rhombohedral Al8HfC7 [R-3m, rhombohedral], Vac_Al migration, path: the easiest by ML-r2SCAN on a learned potential's paths -> migration energy ΔEm 1.3 eV
I4/mmm Ba4As2O(001) on Fm-3m NaI(100) by ML-r2SCAN+rVV10 with HSE06 band edges -> ΔEv (Ba4As2O relative to NaI) 2.2 eV
melt-quenched amorphous B0.71Ge0.17Si0.12Ox by ML-r2SCAN (remark: a learned potential made the glass) -> static relative permittivity 3.9
rhombohedral FeY3O6 [R-3, rhombohedral], (0001) surface plane, from the bulk band edges by ML-r2SCAN -> ionization potential 4.9 eV
amorphous Si60Al29Y6Ti5 oxynitride with 36% N by an ML model of a learned potential -> ρ_mass 2.9 g/cm3
a-SiO2/(Sm,Ta)Ox/a-HfO2 (Sm:Ta = 50:50 in the interlayer) by ML-r2SCAN (remark: a learned potential made the glass; this method failed a lab check; the HfO2 is largely crystalline) -> ΔVt -0.25 V
Bi5Li6Rb(As2Se6)6 [C2] by ML-r2SCAN+D4 -> formation energy -0.4 eV/atom
cubic strontium gallium tantalate (Sr2GaTaO6) [Fm-3m, cubic], (331) surface plane, from the bulk band edges by ML-r2SCAN+U -> ionization potential 6.3 eV